All values below are estimates from a machine-learned model of what the named method would give, not calculations or measurements. Some random noise has been added.

Question: For a complex of a single H atom replacing S and a single W vacancy at nearest-neighbour separation in bulk 2H-WS2, what is the binding energy (cost of moving the two defects far apart, all species neutral) in ML-HSE06? Answer: 1.26 eV.
The ML-HSE06 binding energy (separated minus paired, all defects neutral) for Cr on the Ca sublattice with the V_Ca defect as its nearest neighbour in fluorite CaF2 is about 7.0 eV.
For the association energy (energy released on pairing, with all species neutral) for a substitutional Sn atom as a nearest neighbour of an interstitial Mn atom in C (Fd-3m), the ML-HSE06 value is 1.2 eV.
For the cumulative binding energy of the dopant-decorated vacancy In3PV in germanium (remark: all defects neutral), ML-HSE06 yields 4.4 eV.
Entry for a pair of adjacent defects in monoclinic ZrO2 comprising Co at an interstitial site and the Cl-on-O substitution: ML-HSE06 pair stabilization energy (energy saved by combining two neutral defects into a neutral complex) = -0.4 eV.
If you need the defect-defect binding energy for anatase TiO2 containing one Te atom in place of a host O atom and an extra Mo atom between lattice sites as nearest neighbours (remark: all defects neutral), ML-HSE06 gives 0.4 eV.
Density functional theory with ML-HSE06 puts the binding energy (neutral pair relative to its separate neutral parts, positive if bound) for the Zn_Si substitutional defect directly beside an extra H atom between lattice sites in SiGe (F-43m) at about 1.8 eV.
In the case of the nearest-neighbour configuration of Te occupying one Si site and one Pt atom in place of a host Si atom in silicon, the binding energy (separated minus paired, all defects neutral) from ML-HSE06 is 2.1 eV.
Result for Te at a site normally held by Si at the plane of contact between Sc5Sn3 and Si(001) (remark: an idealized interface), ML-r2SCAN level, bulk-to-interface segregation energy: -2.46 eV.
The ML-r2SCAN data give the interface segregation energy (referenced to the dopant inside the semiconductor, negative if the best interface site attracts it) for Te on the Si sublattice at the interface between Zr and Si(111) (remark: an idealized interface) as -1.7 eV.
The value we adopt for the ML-r2SCAN interfacial segregation energy of a substitutional Sn atom in the interfacial region of ZrGe (FeB type)/Si(111) (remark: an idealized interface) is -0.4 eV.
Property: binding energy (drop in energy from two distant neutral defects to one neutral pair); system: Al on the Ge sublattice next to S at an interstitial site in germanium; ML-HSE06 value: 0.83 eV.
If ML-HSE06 is used for the nearest-neighbour pair of vanadium on the Si sublattice and an interstitial C atom in α-quartz SiO2 (remark: all defects neutral), the resulting pairwise binding energy is 3.9 eV.
When substitutional Zn on the Si site at the interface of NbIr (relaxed from COD 2310164) on Si(001) (remark: an idealized interface) is treated with ML-r2SCAN, the best-site segregation energy is about -2.3 eV.
